# Values estimated by a neural network for materials that may not exist

compound & theory & remark & ΔE$_{f}$ [eV per atom] \\
\hline
a-ZnAsSbSe (atomic ratio Zn:As:Sb:Se = 46:9:25:20) & ML-r2SCAN+rVV10 & a learned potential made the glass & -0.28 \\